| compound | space group | case | functional | remark | result |
|---|---|---|---|---|---|
| P3Ru | P-1, #2 | C replacing P, in the growth that favours it most | ML-r2SCAN with HSE06 band edges | further charges may be stable | energy of defect formation with the Fermi level at the gap centre 2.0 eV |
| Au2CuF8 | P-1, #2 | - | ML-r2SCAN meta-GGA | - | electronic contribution to the dielectric constant from r2SCAN 3.2 |
| CoSbTe | P213, #198 | neutral Te vacancy, Te-rich | ML-r2SCAN+rVV10 | - | E_f 3.2 eV |
| film of NbSn2 on AlN (10-10) | - | - | ML-r2SCAN meta-GGA | - | interfacial energy γ 2.1 J/m2 |
| Pd2S4TeTl2 | C2/c, #15 | temperature: 300 | ML-r2SCAN+rVV10 | - | isotopically pure average lattice thermal conductivity at room temperature (r2SCAN, BTE) 0.9 W m⁻¹ K⁻¹ |
| AlCo2Fe(01-18) slab | R-3m, #166 | - | ML-r2SCAN meta-GGA | - | E_vac − EF 4.8 eV |
| Pd (001)–Ta-ended TaN (10−11) (tungsten carbide type) interface | - | - | ML-r2SCAN+rVV10 | this method failed a lab check | W_sep 5.1 J/m2 |
| BiSb3MoAu4 | P63mc | - | ML-r2SCAN meta-GGA | - | shear modulus of elasticity 24 GPa |
| Ag5Ta4 | I4/m, #87 | - | ML-r2SCAN meta-GGA | - | bulk modulus 145 GPa |
| non-crystalline 94.7SrO-5.3B2O3 (mol%) | - | - | ML-r2SCAN+rVV10 | a learned potential made the glass | tensile modulus 51 GPa |
| non-crystalline Ge18Be11Se37S34 | - | - | ML-r2SCAN+D3 | a learned potential made the glass | predicted E_gap (excl. tail states) 1.9 eV |
| Ta2C (0001) [P-3m1]/LiF (100) [Fm-3m] interface | - | - | ML-r2SCAN+rVV10 | this method failed a lab check | W_sep 0.4 J/m2 |
| crystalline W3YC4/a-ZrO2 interface | - | - | ML-r2SCAN meta-GGA | a learned potential made the glass; this method failed a lab check | effective work function (EWF) 3.9 eV |
| Nb2Se (100) [C2/m] on top of Ca3WO6 (010) [P21/c] | - | - | ML-r2SCAN+rVV10 with HSE06 band edges | this method failed a lab check | Schottky barrier to the conduction band 0.4 eV |
| TaNbN2 | P63mc | (10-13) surface | an ML model of the study of adsorption in HSE06+D4 (starting from r2SCAN's structures) | - | E_ads of CH3 (HSE06+D4) -0.7 eV |
| PdSb2 (100) [Pa-3]/TiGa3 (001) [I4/mmm] interface | - | - | ML-r2SCAN+rVV10 | this method failed a lab check | W_sep 1.9 J/m2 |
| junction between GaAsSb (Sb fraction 0.6875) and GaPSb (Sb fraction 0.875), (001) orientation, at the in-plane lattice constant of In0.75Al0.25As | - | - | ML-HSE06 + spin-orbit coupling | this method failed a lab check | valence band discontinuity ΔEv (positive if higher in the first layer) -0.1 eV |
| AlCuLa3Y5 | Pmm2, #25 | - | ML-r2SCAN meta-GGA | - | predicted band-gap energy 0.0 eV |
| O3Tl2Zr | Pnma, #62 | - | ML-r2SCAN+U, with HSE06's ε∞ | - | ε(0) 21 |
| non-crystalline 47Ta2O5-34K2O-13Na2O-6P2O5 (mol%) | - | - | ML-r2SCAN+rVV10 | a learned potential made the glass | density 5.4 g cm⁻³ |
| Na3CuO4 | P21/c | (001) surface | ML-r2SCAN meta-GGA | - | IP 3.8 eV |
| Cs2HfTe3 | C2/c | - | ML-HSE06 hybrid DFT | - | predicted band-gap energy 1.7 eV |
| non-crystalline 74.6MgO-18.3Y2O3-7.1SiO2 (mol%) | - | - | ML-HSE06 hybrid DFT | a learned potential made the glass | predicted Eg including tail states 4.7 eV |
| AsCaFMn(103) slab | P4/nmm, #129 | - | ML-r2SCAN meta-GGA | - | IP 3.6 eV |